Estimates, from a fitted model

For each compound: ML-estimated electron work function [electron volts]; ML-estimated Debye temperature [kelvin]; ML-estimated bulk modulus B [GPa]; ML-estimated heat of formation [eV/atom]; ML-estimated total thermal conductivity [W/mK]
Ba₂O (Pn3̄m): 2.39, 123, 16, -1.9, 5.5
SrCaSeF: 2.85, 302, 55, -2.8, 10
I2S2Se: 4.86, 129, 12, -0.03, 1.0
SiH₆CNCl₃: 4.96, 222, 9, -0.66, 1.3
Cu₄.₂₂₂In₀.₁Ga₀.₉: 4.57, 329, 130, -0.08, 90
Hf₃Si: 3.62, 270, 130, -0.60, 5.6
ZnSnS₃: 5.29, 239, 38, -0.68, 2.1
Ca₀.₄₉₈₃Sn₀.₄₉₈₃Te: 4.38, 204, 38, -1.0, 1.1
CH₆SCoBr₃: 4.87, 183, 11, -0.37, 1.5
NdGa₆: 4.00, 298, 71, -0.37, 20
Nd₀.₁₄Ca₀.₈₆B₆: 2.82, 827, 160, -0.43, 18
RbSc₂Cu₃Se₅: 3.76, 243, 51, -1.2, 1.2
Nb0.25Ta0.75: 4.27, 252, 190, -0.04, 52
NaC₂S₂ (C2/m): 4.54, 230, 17, -0.19, 1.9
Pd₃Bi: 4.52, 195, 140, -0.29, 17
V₂Pd₇: 4.84, 322, 180, -0.16, 28